Surrogate-model predictions

With estimated r2SCAN+rVV10, we obtain for Cs2TeBr6(100) [Fm-3m] covered by LiH(100) [Fm-3m] an ideal work of separation (W_sep) of 0.13 J/m^2.
With estimated r2SCAN+rVV10, we obtain for Mg(0001) [P63/mmc] covered by Bi2Ru2O7(111) [Fd-3m] an ideal work of separation (W_sep) of 3.2 J/m^2.